Machine-learning estimates, not calculations

| compound | functional | remark | result |
|---|---|---|---|
| cubic TmMg(100) on top of trigonal HfS2(0001) | ML-predicted r2SCAN+rVV10 | this method failed a lab check: work of separation | ideal work of separation (W_sep) 2.1 J m-2 |
| Li3PO4(010) (lithiophosphate type)/Cu(111) interface | ML-predicted r2SCAN+rVV10 | this method failed a lab check: a work of adhesion's change between two substrates | separation work 0.64 J m-2 |
| I4/mmm Bi2O2Te(103) on I4/mmm Bi2O2Se(103) | ML-predicted r2SCAN+rVV10 | - | ideal work of separation (W_sep) 1.28 J m-2 |
| orthorhombic SrZnO2(001) on top of tetragonal Ba3SiO5(110) | ML-predicted r2SCAN+rVV10 | - | ideal work of separation (W_sep) 1.57 J m-2 |
| tetragonal WSi2(001) on top of rhombohedral RbHoS2(10-11) | ML-predicted r2SCAN+rVV10 | this method failed a lab check: work of separation | ideal work of separation (W_sep) 0.77 J m-2 |
| tetragonal CaO2(001) on top of orthorhombic Si2N2O(010) | ML-predicted r2SCAN+rVV10 | - | ideal work of separation (W_sep) 2.18 J m-2 |
| tetragonal Hf3Si2(110) on top of tetragonal ZnP2(001) | ML-predicted r2SCAN+rVV10 | this method failed a lab check: work of separation | ideal work of separation (W_sep) 2.87 J m-2 |
| hexagonal BeO(11-20) on top of rhombohedral NaHF2(11-20) | ML-predicted r2SCAN+rVV10 | - | ideal work of separation (W_sep) 0.77 J m-2 |
| L12 ScRh3(100) on top of hexagonal VB2(10-12) | ML-predicted r2SCAN+rVV10 | - | ideal work of separation (W_sep) 5.19 J m-2 |
| rock-salt NdSb(100) on top of orthorhombic RuB2(001) | ML-predicted r2SCAN+rVV10 | - | ideal work of separation (W_sep) 2.63 J m-2 |
| I4/mmm ZrAl3(001) on Fddd TiSi2(010) | ML-predicted r2SCAN+rVV10 | - | ideal work of separation (W_sep) 2.69 J m-2 |
| ZnF2(110) (rutile type)/Hf(0001) interface | ML-predicted r2SCAN+rVV10 | this method failed a lab check: a work of adhesion's change between two substrates | separation work 1.94 J m-2 |
| tetragonal Sr3Ti2O7(001) on top of CsCl-type TlCl(100) | ML-predicted r2SCAN+rVV10 | - | ideal work of separation (W_sep) 0.36 J m-2 |
| Pmmn TaNi3(001) on P4/nmm PbClF(001) | ML-predicted r2SCAN+rVV10 | this method failed a lab check: work of separation | ideal work of separation (W_sep) 0.73 J m-2 |
| Ba(110) on LaScO3(100) (orthorhombic perovskite structure) | ML-predicted r2SCAN+rVV10 | this method failed a lab check: a work of adhesion's change between two substrates | separation work 0.84 J m-2 |
| orthorhombic Cu2SnTe3(010) on top of tetragonal Ti2N(210) | ML-predicted r2SCAN+rVV10 | - | ideal work of separation (W_sep) 2.07 J m-2 |